Estimated by a model fitted to DFT

a cubic LiZn(110)/CrB-type TaB(010) junction was studied in ML-r²SCAN+rVV10, where its interfacial work of separation equals 3.11 J m-2. Fm-3m Pt(111) on Pm-3m ZrRh3(110) was studied in ML-r²SCAN+rVV10, where its interfacial work of separation equals 4.29 J m-2.